Estimates for ideal, clean interfaces

zircon-type YVO4(100)/cubic ZrO2(111) by estimated r2SCAN+rVV10 -> work of separation 1.21 J/m²
Pbcn Rh2S3(001) on Cmcm Sr3Sn2O7(100) by estimated r2SCAN+rVV10 -> work of separation 0.8 J/m²